Calculated results with some random noise added

Crystal	Symmetry	Case	Functional	Remark	Result
GaN	P63mc	Pt migration by the interstitial mechanism, wurtzite, charge 0	approximate HSE06	-	(0 0 1) in-plane migration barrier 1.03 eV
cuprite Cu2O	-	nearest-neighbor Na_Cu–Mg_Cu pair	approximate HSE06	the host may rearrange around Mg_Cu–Na_Cu(0)	pairing energy (energy cost of separating the pair) for neutral pair from neutral constituents 0.2 eV
4H-SiC	P63mc, No. 186	point defect F_C	approximate HSE06	-	E_c − ε(0/-1) 0.09 eV
AlN	-	Hf hopping between interstitial positions, q=+4	approximate r²SCAN	In r2SCAN a form with the displaced host atom further from the guest, or the host further rearranged, lies up to 0.6 eV below the lowest compact form	(0 0 1) in-plane migration barrier 1.54 eV
molybdenite (MoS2)	P63/mmc, No. 194	nearest-neighbor W_Mo–F_S pair	approximate HSE06	-	pairing energy (energy cost of separating the pair) for (F_S-W_Mo)• from F_S• + W_Mo× -0.28 eV
Si	-	nearest-neighbor V_Si–Se_Si pair	approximate HSE06	-	E_c − ε(+1/0) 1.07 eV
hexagonal La2O3	P-3m1	vacancy of La next to interstitial H	approximate HSE06	the host may rearrange around v_La–H_i(0); the host may rearrange around v_La(-1)	pairing energy (energy cost of separating the pair) for (V_La-H_i)× from V_La′ + H_i• 1.51 eV
cubic Y2O3	Ia-3, No. 206	nearest-neighbor V_Y–Al_Y pair	approximate HSE06	-	pairing energy (energy cost of separating the pair) for (Al_Y-V_Y)′′′ from Al_Y× + V_Y′′′ 0.17 eV
ordered Hf0.5Zr0.5O2	Pc, No. 7	nearest-neighbor Ti_Hf–Sc_Hf pair, alloy with ordered site occupancy	approximate HSE06	the host may rearrange around Sc_Hf–Ti_Hf(+1)	E_c − ε(+1/0) 5.32 eV
cubic diamond (C)	-	nearest-neighbor S_C–Ge_C pair	approximate HSE06	-	pairing energy (energy cost of separating the pair) for neutral pair from neutral constituents -0.11 eV
ZnO	-	nearest-neighbor V_Zn–Li_Zn pair	approximate HSE06	Li_Zn–v_Zn(+1) can rearrange into a lower defect; a level of Li_Zn(0) may be missing; Li_Zn probably holds its hole too weakly here	pairing energy (energy cost of separating the pair) for p-type limit, E_F = E_v 0.55 eV
zinc-blende Si0.5Ge0.5	F-43m, No. 216	nearest-neighbor V_Si–P_Si pair, alloy with ordered site occupancy	approximate HSE06	P_Si–v_Si(-1) can rearrange into a lower defect; P_Si–v_Si(-2) can rearrange into a lower defect; P_Si–v_Si can rearrange into a lower defect	ε(-1/-2) − E_v 0.65 eV
2H-WSe2	-	nearest-neighbor H_i–O_Se pair	approximate HSE06	-	pairing energy (energy cost of separating the pair) for neutral pair from neutral constituents 0.5 eV
GaAs	-	nearest-neighbor H_i–Se_As pair	approximate HSE06	-	E_c − ε(+2/0) 0.8 eV
CdTe	-	nearest-neighbor As_Te–Ag_Cd pair	approximate HSE06	the host may rearrange around Ag_Cd–As_Te(0); the host may rearrange around As_Te(+1)	pairing energy (energy cost of separating the pair) for (Ag_Cd-As_Te)× from Ag_Cd′ + As_Te• 0.75 eV
c-BN	-	nearest-neighbor O_N–C_B pair	approximate HSE06	-	pairing energy (energy cost of separating the pair) for neutral pair from neutral constituents 2.81 eV